trigonal ZrTe2(0001) grown on cubic Mo3Ga(110), fit 2 by ML-r2SCAN+rVV10 => shortest film–substrate distance 2.66 angstrom
monoclinic MoTe2(001) grown on zircon-type CaCrO4(101) by ML-r2SCAN+rVV10 => shortest film–substrate distance 3.12 angstrom